# Machine-learning estimates (not first-principles results)

* monoclinic Na3HoCl6 (P21/c): ML-r2SCAN+rVV10 hole effective mass mh* 4.8 m0
* CaLaC4 (C2/m): ML-r²SCAN predicted band gap Eg 0.00 eV